{"compound": "monoclinic BiLiO2", "space_group": "C2/m", "system": "300 K", "method": "ML-r2SCAN", "lattice thermal diffusivity [mm²/s]": 1.21}
{"compound": "orthorhombic NpLiRbS3", "space_group": "Cmcm", "method": "ML-r2SCAN+rVV10 shifted to the HSE06 gap", "onset of direct absorption at 10 per μm [eV]": 2.96}
{"compound": "hexagonal IrMo3Zr2", "space_group": "P6_3/mmc", "method": "ML-r2SCAN", "rms Fermi velocity [×10⁵ m/s]": 3.54}
{"compound": "monoclinic BiHg3CuS5", "space_group": "P2_1/c", "method": "ML-r2SCAN+rVV10", "magnetisation [T]": 0.004}